Estimates, from a fitted model

ML-estimated bulk modulus [GPa]
RbSmTi2S6 = 34
TaNiSn (F-43m) = 160
EuPdS2 = 66
NdCo4As12 = 120
MgRb2SO5 = 45
Na2CaH8S2O12 = 34
Ni2Mo3N0.6Sb0.4 = 300
AlVO4 = 120
Al2Cr = 110
Zr2In0.85Pb0.15C = 130
CoBr (F-43m) = 24
AgO3 = 32
SnB2O5 = 180
NdGe7Ir3 (R-3c) = 150
MgC1.2O0.8 = 100
InAsO4 = 90
Er0.1Na3.9Si24 = 80
ordered RbCeTe0.5Se1.5 = 33
SmCuSbO = 90
TaAs5 = 90
K1.2Tl0.8S = 19
NH4P4O6Br = 18
Zn0.89Be0.11Te = 53
La2Mg3S6 = 63
PdCr2O4 = 170
HfNbAlC = 170
CaSi4 = 74
SrMn2V2SiO10 = 100
Tb1.9Ce0.1Ge2O7 = 150
NaLaO2 = 78
FeGe(OTl)6 = 33
Bi6WSe12 = 40